Crystal	Space group	Functional	Remark	Estimated band gap [eV]
SrCa(O2)2	P4/mmm	ML-HSE06	-	4.65
Bi1 Si1 Sn1 Sr2	Pmmn	ML-HSE06	-	0.00
Sc3YO6 (scandium yttrium oxide)	Ia-3	ML-DD-r2SCANH with spin-orbit coupling	-	6.60
RhIr3S6 (rhodium iridium sulfide)	P-1	ML-HSE06	-	1.36
Ho2Sc4Cd2S11	P3	ML-HSE06	4f levels left out	2.47
Rb3Mn2AgBi2O8	P2	ML-HSE06	-	2.46
Ba3 Bi8 C1 Cr6 O3 Te16	I-4m2	ML-HSE06	-	0.00
Bi2 Ca6 N1 S1	Fm-3m	ML-HSE06	-	0.00
H40 N2 Re32 Se2	P-1	ML-HSE06	-	1.04
Rb2TlMn2Cl7 (rubidium thallium manganese chloride)	I4/mmm	ML-HSE06	-	5.26
Ge5 Te6	C2	ML-HSE06	-	0.30
YPd3O4 (yttrium palladium oxide)	Pm-3n	ML-HSE06	-	0.00
Co1 H8 N2 Nb1 O4 Sb2	P21/c	ML-HSE06	-	3.02
Cd1 Fr1 Nd1 Po2 Te1	Cmcm	ML-HSE06	4f levels left out	1.75
Cu2 K1 Li1 S2 Se2 Ti1	Pmm2	ML-HSE06	-	2.20
NbBiO4 (niobium bismuth oxide)	Pbcn	ML-DD-r2SCANH with spin-orbit coupling	-	3.94
F12 La8 O8 Si1	P-421c	ML-HSE06	-	6.65
Cs7KCd2Te2Br20	P-3m1	ML-DD-RSH-CAM with spin-orbit coupling	-	3.70
Ac3SnS2 (actinium tin sulfide)	Pmma	ML-HSE06	-	0.00
Mg2IrSi2 (magnesium iridium silicide)	I41/amd	ML-HSE06	-	0.00
Rb3AuSe2	R-3c	ML-GW (G0W0@r2SCAN)	-	3.82
BaSi2NiH2	Fm-3m	ML-DD-RSH-CAM with spin-orbit coupling	-	0.57
KBeVO4 (potassium beryllium vanadium oxide)	R3m	ML-HSE06	-	5.07
F14 Ga6 O24 P6 W7	P3	ML-HSE06+D3	-	2.56
K4Ti11O24	P1	ML-HSE06	-	4.48
Na2CaVCl6	R3	ML-HSE06	-	4.48
CsNa5I6	R3	ML-HSE06	-	4.70
KNi2Se2 (potassium nickel selenide)	I4/mmm	ML-HSE06	-	0.00
Cd5In4Sb4Te5	P-1	ML-HSE06	-	0.94
HoRhO3 perovskite	-	ML-HSE06	4f levels left out	2.63
Ca2 Hf3 La4 O20 Ti3	P-4	ML-GW (G0W0@r2SCAN)	-	4.99
H12 N10 O3 Zr6	P-1	ML-HSE06	-	3.45